Estimated by a model fitted to DFT

At the estimated HSE06 level, the Br_As-Ni_Ga complex in zinc-blende GaAs shows a binding energy (positive if they attract) (Br_As(+2) + Ni_Ga(-1) → Br_As–Ni_Ga(+1)) of 0.92 eV.

At the surrogate HSE06 level, Si substituting for Ge immediately neighbouring one Cl atom in an interstitial position in rutile GeO2 shows a binding energy (positive if they attract) (Si_Ge(0) + Cl_i(-1) → Si_Ge–Cl_i(-1)) of 0.3 eV.

According to ML-HSE06, one C atom in place of a host O atom with interstitial Fe as its nearest neighbour in m-HfO2 has a binding energy (positive if they attract) (C_O(-2) + Fe_i(+1) → C_O–Fe_i(-1)) of 1.46 eV.

According to ML-predicted HSE06, B on Mg's site next to interstitial Cu in MgO in Fm-3m has a Fermi-level-dependent binding energy at the valence band's top of 0.3 eV.

At the estimated HSE06 level, a complex of Ti in place of one Zn atom and interstitial Mn in cubic ZnSe shows a binding energy when E_F lies at mid-gap of 0.22 eV.

According to estimated HSE06, a complex of Hf at a La site and a Cu_i interstitial in hexagonal La2O3 has a charge-conserving binding energy for Hf_La(+1) + Cu_i(-1) → Hf_La–Cu_i(0) of 0.73 eV.

At the surrogate HSE06 level, the Li_Ti-S_O complex in rutile TiO2 shows an energy released by the reaction Li_Ti(-3) + S_O(0) → Li_Ti–S_O(-3) of 0.25 eV.

At the estimated HSE06 level, a substitutional Al atom neighboring a vanadium interstitial defect in Si-I shows a binding energy Eb (Al_Si (q = -1) + vanadium_i (q = +2) ⇌ (Al_Si-vanadium_i) (q = +1), positive = bound) of 1.17 eV.

According to estimated HSE06, N on Ge's site next to a vacancy of Ge in SiGe, ordered as zinc blende (the real alloy is random) has a fixed-charge binding energy for N_Ge(0) + v_Ge(0) → N_Ge–v_Ge(0) of 0.99 eV.

At the ML-estimated HSE06 level, C on the Al site next to Sb replacing an Al atom in wurtzite AlN shows an association energy for C_Al(+1) + Sb_Al(+2) → C_Al–Sb_Al(+3) of -0.3 eV.

At the surrogate HSE06 level, substitutional hafnium on the silicon sublattice next to a palladium atom occupying a carbon site in 4H-SiC shows a binding energy for Hf_Si(0) + Pd_C(0) → Hf_Si–Pd_C(0) of 0.48 eV.

According to ML-predicted HSE06, a nearest-neighbor pair of a C atom at an interstitial site and a W_Zr substitution in monoclinic ZrO2 in P21/c has a binding energy of the complex formed via W_Zr(+2) + C_i(+4) → W_Zr–C_i(+6) of -1.18 eV.